Estimates from a network trained on simulations for known or invented materials

[ML-r²SCAN+rVV10] Li(110) on CoO-ended PtCoO2(01−11) (delafossite structure) (remark: this method failed a lab check): work of separation = 3.24 J/m²
[ML-r²SCAN+rVV10] niobium (110) bonded to rock salt-structured tantalum carbide (110) (remark: this method failed a lab check): work of separation = 5.13 J/m²
[ML-r²SCAN+rVV10] platinum (001) bonded to orthorhombic perovskite-structured lanthanum indate (010) (remark: this method failed a lab check): work of separation = 2.21 J/m²
[ML-r²SCAN+rVV10] titanium nitride (001) bonded to monazite-structured lanthanum phosphate (001) (remark: this method failed a lab check): work of separation = 0.82 J/m²
[ML-r²SCAN+rVV10] silver (111) bonded to thortveitite-structured yttrium disilicate (111) (remark: this method failed a lab check): work of separation = 0.64 J/m²
[ML-r²SCAN+rVV10] iridium (111) bonded to Nb-terminated 211 MAX-structured Nb2AlC (0001) (remark: this method failed a lab check): work of separation = 6.32 J/m²
[ML-r²SCAN+rVV10] thallium (0001) bonded to wurtzite-structured gallium nitride (10−10) (remark: this method failed a lab check): work of separation = 0.95 J/m²
[ML-r²SCAN+rVV10] rhenium (0001) bonded to FeSi-structured rhodium silicide (001) (remark: this method failed a lab check): work of separation = 4.10 J/m²
[ML-r²SCAN+rVV10] gold (111) bonded to bixbyite-structured yttrium oxide (110) (remark: this method failed a lab check): work of separation = 0.98 J/m²
[ML-r²SCAN+rVV10] strontium (111) bonded to Ca-terminated orthorhombic perovskite-structured calcium zirconate (010) (remark: this method failed a lab check): work of separation = 0.86 J/m²
[ML-r²SCAN+rVV10] platinum (111) bonded to fluorite-structured thorium dioxide (110) (remark: this method failed a lab check): work of separation = 1.26 J/m²
[ML-r²SCAN+rVV10] cobalt aluminide (110) bonded to silica (111) (α-cristobalite type) (remark: this method failed a lab check): work of separation = 0.75 J/m²
[ML-r²SCAN+rVV10] Cr(110) on NbC(001) (rock salt structure) (remark: this method failed a lab check): work of separation = 3.19 J/m²
[ML-r²SCAN+rVV10] Rh(111) on Ta-ended TaB2(0001) (aluminium diboride structure) (remark: this method failed a lab check): work of separation = 6.32 J/m²
[ML-r²SCAN+rVV10] Zr(0001) on WC-ended W2C(110) (ζ-Fe2N structure) (remark: this method failed a lab check): work of separation = 4.94 J/m²
[ML-r²SCAN+rVV10] copper (001) bonded to β-NaFeO2-structured magnesium silicon nitride (100) (remark: this method failed a lab check): work of separation = 1.93 J/m²
[ML-r²SCAN+rVV10] rhodium (001) bonded to rhombohedral MoB2-structured molybdenum diboride (10−14) (remark: this method failed a lab check): work of separation = 4.72 J/m²
[ML-r²SCAN+rVV10] cadmium (0001) bonded to Mo-terminated rhombohedral MoB2-structured molybdenum diboride (0001) (remark: this method failed a lab check): work of separation = 2.81 J/m²
[ML-r²SCAN+rVV10] vanadium (110) bonded to N-terminated ε-Fe2N-structured ditantalum nitride (−12−11) (remark: this method failed a lab check): work of separation = 4.69 J/m²
[ML-r²SCAN+rVV10] tungsten (110) bonded to Fe2P-structured palladium silicide (11−21) (remark: this method failed a lab check): work of separation = 4.14 J/m²
[ML-r²SCAN+rVV10] calcium (001) bonded to matlockite-structured lanthanum oxybromide (001) (remark: this method failed a lab check): work of separation = 0.30 J/m²
[ML-r²SCAN+rVV10] palladium (001) bonded to delafossite-structured PtCoO2 (01−12) (remark: this method failed a lab check): work of separation = 2.38 J/m²
[ML-r²SCAN+rVV10] antimony (0001) bonded to Sn-terminated 211 MAX-structured zirconium tin carbide (0001) (remark: this method failed a lab check): work of separation = 0.79 J/m²
[ML-r²SCAN+rVV10] yttrium (0001) bonded to ζ-Fe2N-structured dimolybdenum carbide (110) (remark: this method failed a lab check): work of separation = 3.69 J/m²
[ML-r²SCAN+rVV10] iridium (001) bonded to Ga-terminated 211 MAX-structured Ti2GaC (0001) (remark: this method failed a lab check): work of separation = 5.07 J/m²
[ML-r²SCAN+rVV10] platinum (111) bonded to CuAl2-structured ditantalum silicide (101) (remark: this method failed a lab check): work of separation = 5.26 J/m²
[ML-r²SCAN+rVV10] silver (001) bonded to Zr-terminated orthorhombic perovskite-structured calcium zirconate (010) (remark: this method failed a lab check): work of separation = 0.95 J/m²
[ML-r²SCAN+rVV10] palladium (111) bonded to Ta-terminated aluminium diboride-structured tantalum diboride (0001) (remark: this method failed a lab check): work of separation = 5.62 J/m²
[ML-r²SCAN+rVV10] copper (001) bonded to C-terminated antiperovskite-structured Ti3AlC (111) (remark: this method failed a lab check): work of separation = 3.69 J/m²
[ML-r²SCAN+rVV10] K(110) on LaScO3(001) (orthorhombic perovskite structure) (remark: this method failed a lab check): work of separation = 0.44 J/m²
[ML-r²SCAN+rVV10] antimony (0001) bonded to fluorite-structured strontium fluoride (110) (remark: this method failed a lab check): work of separation = 0.23 J/m²
[ML-r²SCAN+rVV10] CuPd (110) bonded to lithium niobate-structured lithium tantalate (11−20) (remark: this method failed a lab check): work of separation = 1.23 J/m²